## CuTe$_{2}$Br bilayer
ML-r2SCAN+rVV10 results
remark: this method failed a lab check
interlayer separation energy: 0.314 J/m^2

## bilayer AlGeTe3
ML-r2SCAN+rVV10 results
remark: this method failed a lab check
interlayer separation energy: 0.249 J/m^2

## Sb$_{4}$I$_{3}$Se$_{3}$ bilayer
ML-r2SCAN+rVV10 results
remark: this method failed a lab check
interlayer separation energy: 0.267 J/m^2

## AgAs bilayer
ML-r2SCAN+rVV10 results
remark: this method failed a lab check
interlayer separation energy: 0.418 J/m^2

## In$_{2}$CCl$_{2}$ bilayer
ML-r2SCAN+rVV10 results
remark: this method failed a lab check
interlayer separation energy: 0.233 J/m^2

## PdCl$_{2}$O$_{6}$ bilayer
ML-r2SCAN+rVV10 results
remark: this method failed a lab check
interlayer separation energy: 0.300 J/m^2

## HfTe$_{2}$ bilayer
ML-r2SCAN+rVV10 results
remark: this method failed a lab check
interlayer separation energy: 0.310 J/m^2

## SnSeS bilayer
ML-r2SCAN+rVV10 results
remark: this method failed a lab check
interlayer separation energy: 0.250 J/m^2

## NbWTe₄ bilayer
ML-r2SCAN+rVV10 results
remark: this method failed a lab check
interlayer separation energy: 0.376 J/m^2

## bilayer CrGeS4
ML-r2SCAN+rVV10 results
remark: this method failed a lab check
interlayer separation energy: 0.312 J/m^2

## bilayer NaVCl6
ML-r2SCAN+rVV10 results
remark: this method failed a lab check
interlayer separation energy: 0.236 J/m^2

## ZrTe$_{3}$ bilayer
ML-r2SCAN+rVV10 results
remark: this method failed a lab check
interlayer separation energy: 0.376 J/m^2

## CaCdPBr bilayer
ML-r2SCAN+rVV10 results
remark: this method failed a lab check
interlayer separation energy: 0.294 J/m^2

## bilayer Ca2FeO3Br
ML-r2SCAN+rVV10 results
remark: this method failed a lab check
interlayer separation energy: 0.308 J/m^2

## 1T-TaTe$_{2}$ bilayer
ML-r2SCAN+rVV10 results
remark: this method failed a lab check
interlayer separation energy: 0.377 J/m^2

## Sb$_{2}$SeS$_{2}$ bilayer
ML-r2SCAN+rVV10 results
remark: this method failed a lab check
interlayer separation energy: 0.287 J/m^2